Machine-learning estimates, not calculations

formula, symmetry, case, method, result
hexagonal La2O3, -, interstitial O directly beside substitutional P on the O site, estimated HSE06, binding energy (positive if they attract) (P_O(-1) + O_i(-2) → P_O–O_i(-3)) 0.26 eV
α-Ge, -, Li_i interstitial beside a Li_i interstitial, surrogate HSE06, binding energy for Li_i(+1) + Li_i(+1) → Li_i–Li_i(+2) -0.24 eV
quartz (SiO2), P3221, As on the O sublattice as a nearest neighbour of B substituting for Si, ML-HSE06, binding energy (positive if they attract) (As_O(+1) + B_Si(0) → As_O–B_Si(+1)) 4.01 eV
theta-Al2O3, -, single P atom replacing Al as a nearest neighbour of interstitial Li, surrogate HSE06, binding energy of the neutral pair 1.82 eV
monoclinic HfO2, -, Si-on-O substitution directly beside K at an interstitial site, surrogate HSE06, binding energy (positive if they attract) (Si_O(0) + K_i(+1) → Si_O–K_i(+1)) 0.47 eV
4H-SiC, P63mc, B_Si-Sb_C complex, ML-HSE06, binding energy (Fermi level at mid-gap) 1.88 eV
sphalerite (SZn), -, interstitial vanadium complexed with Se on the S site, ML-estimated hybrid DFT (HSE06), binding energy of the complex for (Se_{S}–vanadiumᵢ)⁺ from Se_{S}⁰ + vanadiumᵢ⁺ (energy cost of separating the pair) 0.18 eV
cubic In2O3, -, Hf_In-S_O complex, ML-estimated HSE06, "energy lowering upon pairing, Hf_In(+1) + S_O(0) → Hf_In–S_O(+1) -0.27 eV"
rock-salt MgO, -, substitutional Na on the Mg site with the Sr_Mg substitutional defect as its nearest neighbour, surrogate HSE06, pair binding energy (Na_Mg(0) + Sr_Mg(+1) → Na_Mg–Sr_Mg(+1)) 0.58 eV
wurtzite AlN, P63mc, Ag_Al-As_N complex, estimated HSE06, neutral-state association energy 2.19 eV
cubic BAs, F-43m, As on B's site next to Mo on B's site, ML-HSE06, energy gain upon As_B(+1) + Mo_B(+1) → As_B–Mo_B(+2) 0.03 eV
hafnon (HfSiO4), -, complex of B substituting for Si and interstitial Co, ML-HSE06, energy released by the reaction B_Si(-1) + Co_i(+2) → B_Si–Co_i(+1) 1.88 eV
monoclinic ZrO2, P21/c, first-neighbour pair formed by Ba at a site normally held by Zr and a single Ga atom replacing Zr, ML-predicted HSE06, binding energy for Ba_Zr(-2) + Ga_Zr(-1) → Ba_Zr–Ga_Zr(-3) 0.41 eV
rhombohedral LaAlO3, -, single Ta atom replacing Al with one Ga atom in place of a host Al atom as its nearest neighbour, ML-estimated HSE06, neutral binding energy 0.11 eV
cubic diamond (C), -, Sn at a substitutional site paired with a vanadium interstitial defect, estimated HSE06, binding energy (positive if they attract) (Sn_C(0) + vanadium_i(0) → Sn_C–vanadium_i(0)) 1.42 eV
β-Ga2O3, -, complex of substitutional In on the Ga site and an extra F atom between lattice sites at nearest-neighbour separation, ML-predicted HSE06, binding energy when E_F lies at the host's own trapped hole's level 0.04 eV